Crystal  Symmetry  System  Theory  Energy cost of swapping two nearby atoms [eV]
La$_4$LuGa$_{16}$NiIr$_2$  Cmcm  Ga_Lu + Lu_Ga antisite pair, charge: 0  ML-r²SCAN  2.00
Zr$_4$InGeC$_2$  P$\bar{6}$m2  Ge_C + C_Ge antisite pair, charge: 0  ML-r²SCAN  2.60
Li$_8$Pb$_3$  R$\bar{3}$m  Li_Pb + Pb_Li antisite pair, charge: 0  ML-r²SCAN  0.95
GdGa$_2$  P6/mmm  Gd_Ga + Ga_Gd antisite pair, charge: 0  ML-r²SCAN  4.24
Zr$_2$Ir$_{12}$P$_7$  P$\bar{6}$  Zr_Ir + Ir_Zr antisite pair, charge: 0  ML-r²SCAN  1.93
Li2BaAsP  I4mm  Li and As on each other's sites, charge: 0  ML-r²SCAN+rVV10  2.19
YbHgAu  P6$_3$mc  Hg_Au + Au_Hg antisite pair, charge: 0  ML-r²SCAN  0.21
RhMgF5  C2/c  Rh and Mg on each other's sites, charge: 0  ML-r²SCAN  1.48
Cd3Nb6O11  P-3m1  Cd and Nb on each other's sites, charge: 0  ML-r²SCAN  3.93
ordered In$_{1.5}$Ga$_{13.5}$SnO$_{24}$  Cm  Sn_Ga + Ga_Sn antisite pair, charge: 0  ML-r²SCAN  -0.43
RhWSb$_4$  I4/mcm  Rh_Sb + Sb_Rh antisite pair, charge: 0  ML-r²SCAN  2.85
Mn$_3$Fe$_3$Si$_2$Ge  Cm  Fe_Mn + Mn_Fe antisite pair, charge: 0  ML-r²SCAN  0.11
ordered Cs$_{0.5}$Na$_{0.5}$CdP  P6$_3$/mmc  P_Na + Na_P antisite pair, charge: 0  ML-r²SCAN+rVV10  2.99
YTaGe  I4/mmm  Ge_Ta + Ta_Ge antisite pair, charge: 0  ML-r²SCAN  2.75
TaPtTe$_3$  R$\bar{3}$m  Pt_Ta + Ta_Pt antisite pair, charge: 0  ML-r²SCAN  2.20
Cr2NiRh5  I4/mmm  Ni and Rh on each other's sites, charge: 0  ML-r²SCAN  -0.07
LaAuSn  P6$_3$/mmc  Au_Sn + Sn_Au antisite pair, charge: 0  ML-r²SCAN  0.85
orthorhombic inverse perovskite Ca$_3$SiO  Pnma  Ca_Si + Si_Ca antisite pair, charge: 0  ML-r²SCAN  7.87
ordered GeTe$_{0.25}$S$_{0.75}$  R3m  Ge_Te + Te_Ge antisite pair, charge: 0  ML-r²SCAN+rVV10  1.20
Cu3Sc4O9  P-1  Sc and Cu on each other's sites, charge: 0  ML-r²SCAN  0.84
Ca$_2$Cu$_2$S$_6$  P2$_1$/c  Cu_S + S_Cu antisite pair, charge: 0  ML-r²SCAN  2.05
Ag$_2$V$_3$OS$_6$  Pm  Ag_O + O_Ag antisite pair, charge: 0  ML-r²SCAN  1.88
C$_{14}$Na$_{13}$Ti$_5$ORb  P$\bar{1}$  Ti_O + O_Ti antisite pair, charge: 0  ML-r²SCAN+rVV10  5.73
Sc$_6$Ag$_6$CN$_2$  R$\bar{3}$m  Sc_Ag + Ag_Sc antisite pair, charge: 0  ML-r²SCAN  2.55
Al$_2$Au  Pnma  Au_Al + Al_Au antisite pair, charge: 0  ML-r²SCAN  1.16
Y$_{10}$IrZn$_3$  I4$_1$22  Zn_Y + Y_Zn antisite pair, charge: 0  ML-r²SCAN  1.49
Lu$_3$Al$_2$Ga$_3$W$_8$  P4$_3$32  Ga_Lu + Lu_Ga antisite pair, charge: 0  ML-r²SCAN  1.74
Sc$_2$RhSi$_3$  P6$_3$/mmc  Rh_Si + Si_Rh antisite pair, charge: 0  ML-r²SCAN  1.35
Bi$_2$CdTe$_4$  R$\bar{3}$m  Bi_Cd + Cd_Bi antisite pair, charge: 0  ML-r²SCAN+rVV10  0.39
ordered Zn$_{0.5}$Cd$_{0.5}$Se  R3m  Cd_Zn + Zn_Cd antisite pair, charge: 0  ML-r²SCAN  -0.09
ZrBe$_8$Sn$_7$As$_{16}$  I$\bar{4}$  As_Zr + Zr_As antisite pair, charge: 0  ML-r²SCAN+rVV10  2.37
MAX-phase Ti$_2$GaN  -  Ga_Ti + Ti_Ga antisite pair, charge: 0  ML-r²SCAN  4.03